Rough figures, taken from calculations and perturbed at random

At the approximate HSE06 level, the Sc_Hf-Mg_Hf complex in ferroelectric orthorhombic hafnium dioxide shows a (0/-1) defect level below the bottom of the conduction band of 5.58 eV.